Surrogate-model predictions

Compound  Theory  Remark  Result
antiperovskite Ti3InN(111) covered by fcc platinum(111)  surrogate r2SCAN+rVV10  -  work per unit area to separate the interface into two free surfaces 5.47 J m-2
hexagonal iron monostannide (10-10) covered by cubic PdCu3(111)  surrogate r2SCAN+rVV10  -  work per unit area to separate the interface into two free surfaces 2.64 J m-2
δ-NbN(100) covered by tetragonal molybdenum disilicide (110)  surrogate r2SCAN+rVV10  -  work per unit area to separate the interface into two free surfaces 2.6 J m-2
orthorhombic niobium monoboride (111) covered by AlB2-type ThNi2(0001)  surrogate r2SCAN+rVV10  -  work per unit area to separate the interface into two free surfaces 4.75 J m-2
tetragonal BaZrN2(001) covered by tetragonal Nb4N5(001)  surrogate r2SCAN+rVV10  this method failed a lab check: work of separation  work per unit area to separate the interface into two free surfaces 1.34 J m-2
cubic iron monosilicide (110) covered by hexagonal carbon(0001)  surrogate r2SCAN+rVV10  this method failed a lab check: work of separation  work per unit area to separate the interface into two free surfaces 0.3 J m-2
rhombohedral SmSI(0001) covered by hexagonal rhenium(10-10)  surrogate r2SCAN+rVV10  this method failed a lab check: work of separation  work per unit area to separate the interface into two free surfaces 0.47 J m-2
antiperovskite K3OI(110) covered by titanium dioxide (112) (I41/amd)  surrogate r2SCAN+rVV10  -  work per unit area to separate the interface into two free surfaces 0.43 J m-2
Pnma Ru2Si(010) on Fm-3m PbSe(100)  surrogate r2SCAN+rVV10  this method failed a lab check: work of separation  work per unit area to separate the interface into two free surfaces 1.64 J m-2
cubic indium arsenide (100) covered by cubic calcium telluride (100)  surrogate r2SCAN+rVV10  -  work per unit area to separate the interface into two free surfaces 0.78 J m-2
cubic lead sulfide (111) covered by tetragonal Nb5Ge3(211)  surrogate r2SCAN+rVV10  this method failed a lab check: work of separation  work per unit area to separate the interface into two free surfaces 1.41 J m-2
P63/mmc Tb(0001) on P63/mmc Nb2GaC(0001)  surrogate r2SCAN+rVV10  -  work per unit area to separate the interface into two free surfaces 3.44 J m-2
cubic PtAl(100) covered by cubic TmAu(110)  surrogate r2SCAN+rVV10  -  work per unit area to separate the interface into two free surfaces 2.85 J m-2
rhombohedral iridium trifluoride (01-12) covered by orthorhombic ditungsten carbide (010)  surrogate r2SCAN+rVV10  this method failed a lab check: work of separation  work per unit area to separate the interface into two free surfaces 3.21 J m-2
orthorhombic Ba5Sb4(201) covered by tetragonal mercuric iodide (001)  surrogate r2SCAN+rVV10  -  work per unit area to separate the interface into two free surfaces 1.13 J m-2
tetragonal HgCdTe2(100) [zincblende (110)] covered by rhombohedral NaScO2(10-14)  surrogate r2SCAN+rVV10  -  work per unit area to separate the interface into two free surfaces 0.42 J m-2
cubic Ca3BiN(110) covered by cubic PtAl(110)  surrogate r2SCAN+rVV10  this method failed a lab check: work of separation  work per unit area to separate the interface into two free surfaces 2.28 J m-2
gallium selenide (0001) (P63/mmc) covered by cubic lutetium monosulfide (100)  surrogate r2SCAN+rVV10  this method failed a lab check: work of separation  work per unit area to separate the interface into two free surfaces 0.5 J m-2
Cmcm ZrSi(010) on R-3m Ti5Al2C3(0001)  surrogate r2SCAN+rVV10  -  work per unit area to separate the interface into two free surfaces 4.33 J m-2
bismuth(0001)/tungsten monoboride (110) (α-MoB structure) interface  surrogate r2SCAN+rVV10  this method has passed no lab check, and failed one on pairs that react  reversible work per unit area to separate the interface into two free surfaces 1.02 J m-2
Fd-3m Si(111) on C2/c BiO2(001)  surrogate r2SCAN+rVV10  -  work per unit area to separate the interface into two free surfaces 3.66 J m-2
tetragonal Sr3Ti2O7(001) covered by cubic HfRu(110)  surrogate r2SCAN+rVV10  this method failed a lab check: work of separation  work per unit area to separate the interface into two free surfaces 1.32 J m-2
cubic sodium bromide (100) covered by rock-salt lanthanum bismuthide (100)  surrogate r2SCAN+rVV10  this method failed a lab check: work of separation  work per unit area to separate the interface into two free surfaces 0.27 J m-2
P-3m1 BaMg2Bi2(0001) on R-3m Bi2GeTe4(0001)  surrogate r2SCAN+rVV10  -  work per unit area to separate the interface into two free surfaces 0.35 J m-2